ML-r²SCAN+rVV10 with HSE06 band edges gives an Im-3m Nb(111)/I4/mcm TlInTe<sub>2</sub>(110) stack, lattice match 2 (remark: this method failed a lab check) an n-type Schottky barrier height of 0.04 eV.

ML-r²SCAN predicts that a (1 3 0) slab of barium magnesium arsenide Ba<sub>2</sub>MgAs<sub>2</sub> (#36) has an ionization potential (IP) of 3.11 eV.

ML-r²SCAN+rVV10 gives Au(111) on La2O3(0001) (A-type sesquioxide structure) (remark: this method failed a lab check) a work of separation of 0.76 J/m^2.

ML-r²SCAN predicts that CdS(000-1) contacted by Ti<sub>3</sub>SiC<sub>2</sub> has an interface energy per unit area of -2.29 J/m^2.